ordered Ba0.5Ca1.5Si in Pmc21 by ML-r²SCAN → hole effective mass 0.7 m_0
CdGaAsSe in P3m1 by ML-r2SCAN+rVV10 → hole effective mass 0.5 m_0
SrZnZr2N4 in Cmcm by ML-r²SCAN → hole effective mass 0.9 m_0
Y2MoO4(SeO3)2 in P-1 by ML-r²SCAN → hole effective mass 5 m_0
BaTeSe in Cc by ML-r2SCAN+rVV10 → hole effective mass 0.9 m_0
CeH32C18ClO12 in C2/c by ML-r2SCAN+rVV10 → hole effective mass 48 m_0
FrK2As in P-3m1 by ML-HSE06 with spin-orbit coupling where it matters, averaged at 300 K, over all directions → average effective mass of holes with the HSE06 hybrid functional 2.3 m_0
boron oxide (B2O3) in P6122 by ML-r²SCAN → hole effective mass 4 m_0
Y3Sc3NiBr10 in P-1 by ML-r2SCAN+rVV10 → hole effective mass 2.9 m_0
CsHTe in Amm2 by ML-r2SCAN+rVV10 → hole effective mass 1.0 m_0
K2PaNbO6 in P4mm by ML-r²SCAN → hole effective mass 1.8 m_0
AgPd(SO4)2 in P-1 by ML-r²SCAN → hole effective mass 5 m_0
CuZnF6 in P2/m by ML-r2SCAN+U → hole effective mass 3 m_0
Cu8Si6Te3PbSe12 in P-1 by ML-r2SCAN+rVV10 → hole effective mass 1.4 m_0
BaBiBS4 in P21 by ML-r2SCAN+rVV10 → hole effective mass 1.7 m_0
KFe2H3Nb2O10 in C2/m by ML-r²SCAN → hole effective mass 6 m_0